Estimated by a model fitted to DFT

surrogate HSE gives Hf on Ga's site next to P on N's site in wurtzite GaN [P63mc] a binding energy (($\mathrm{Hf_{Ga}}$-$\mathrm{P_{N}}$)$^{+1}$ from $\mathrm{Hf_{Ga}}^{+1}$ + $\mathrm{P_{N}}^{0}$, energy released on pairing) of -0.22 eV.

surrogate HSE predicts that a scandium substitutional on hafnium paired with a tantalum substitutional on hafnium in baddeleyite-type HfO$_{2}$ has a binding energy (($\mathrm{Sc_{Hf}}$-$\mathrm{Ta_{Hf}}$)$^{0}$ from $\mathrm{Sc_{Hf}}^{-1}$ + $\mathrm{Ta_{Hf}}^{+1}$, energy released on pairing) of 0.29 eV.